KZr4Se14 (space group P-1) by ML-r2SCAN+rVV10 -> hole mass 2.0 m_e
Si28H18N6 (space group P-1) by ML-r2SCAN+rVV10 -> hole mass 1.1 m_e